Within ML-r²SCAN, a Ti3Ge7O20(131) slab (space group Cmmm, orthorhombic) (from the bulk band edges) is found to have an ionization energy of 7.88 eV. monolayer phosphorene in contact with Os (10-10) was studied in ML-r2SCAN+rVV10, where its unrelaxed work of separation W_sep equals 5.03 J/m^2. Within ML-r2SCAN+rVV10, a-Si0.66La0.24Ti0.1O1.88 (remark: a learned potential made the glass) is found to have an elastic modulus of 70 GPa. La4V5Si2Ir2O22 (space group P-1, triclinic) was studied in ML-r2SCAN+U, where its G equals 73 GPa. Within ML-r2SCAN+rVV10, the (010) surface of NaTaS6 (space group Cc) is found to have an ionization energy of 5.30 eV. Within ML-r2SCAN with HSE06 band edges, an YAu contact on InGaP2 (001) (remark: this method failed a lab check) is found to have an electron barrier height of 0.48 eV. Within ML-HSE06+D3, TcC4H6S4 (space group C2/m, monoclinic) is found to have a formation energy of -0.13 eV per atom. Within ML-r²SCAN, the neutral Y vacancy in Sc-Y-Cu compound Sc2Y3Cu2 (space group Cmmm, orthorhombic) (Y-rich limit) is found to have an E_f of 2.01 eV. Within ML-HSE, a-Ge0.15As0.36Te0.49 (remark: a learned potential made the glass) is found to have an estimated band gap excluding tail states of 1.39 eV. Within ML-r²SCAN, a BaCaAsF(102) slab (space group P4/nmm, tetragonal) (from the bulk band edges) is found to have an ionization energy of 3.45 eV. The (11-1) surface of Na3Mg2SbS6 (space group C2/m) was studied in ML-r2SCAN+rVV10, where its surface energy per unit area equals 0.54 J/m^2. Within ML-GGA-PBEsol, a W2Cu2Mg7Pb5S4(0001) slab (space group P3m1, trigonal) is found to have a surface energy per unit area of 0.41 J/m^2. Within ML-r2SCAN+rVV10 with HSE06 band edges, triclinic In4Sn3O12 (001) contacted by orthorhombic PtGe2 (101) (remark: this method failed a lab check) is found to have an electron barrier height of -0.29 eV. fcc Cu (100) deposited on tetragonal AlInP2 (100) [zincblende (110)] was studied in ML-r2SCAN+rVV10 (remark: this method failed a lab check), where its work of separation equals 1.94 J/m^2. a crystalline MoZn/a-ZrO2 stack was studied in ML-r²SCAN (remark: a learned potential made the glass; this method failed a lab check), where its eWF equals 3.93 eV. Rb7LiIr4Br20F4 (space group P-1, triclinic) was studied in ML-r2SCAN+rVV10, where its hole effective mass equals 5.4 m_0. Within ML-r²SCAN, MnPoBiSb2Se2 (space group R-3m) is found to have a formation energy of -0.32 eV per atom. Within ML-HSE06 + SOC, In0.375Ga0.625Sb/Al0.875Ga0.125Sb on In0.3125Al0.6875Sb(001) (remark: this method failed a lab check) is found to have a CBO (Al0.875Ga0.125Sb − In0.375Ga0.625Sb) of 0.67 eV. Within an ML model of a learned potential, a-Y0.54Al0.24Si0.14Ti0.08O1.61 is found to have a density (d) of 4.25 g/cc. Within ML-r²SCAN, a Tm contact on ZnO (10-10) is found to have an interfacial energy per unit area (γ_int) of -7.10 J/m^2. Within ML-r²SCAN, the Sr-Zn-Cu-Ga compound SrZnCuGa2 (space group I-4m2, tetragonal) is found to have an estimated energy band gap of 0.00 eV. a-Ge0.07Te0.47S0.46 was studied in ML-r2SCAN with HSE06's shift (remark: a learned potential made the glass; this method failed a lab check), where its estimated optical band gap Eg from the Tauc plot equals 0.78 eV. the La0.5Y0.5AlO3/Sr0.5Ca0.5Sn0.5Ti0.5O3 interface (substrate: SrTiO3(001)) was studied in an ML model of a dielectric-dependent hybrid + SOC (remark: this method failed a lab check), where its VBO (La0.5Y0.5AlO3 − Sr0.5Ca0.5Sn0.5Ti0.5O3) equals 0.23 eV. a MgCdSi5As5(01-1) slab (space group P-1, triclinic) was studied in ML-r2SCAN+rVV10, where its surface energy per unit area equals 0.77 J/m^2.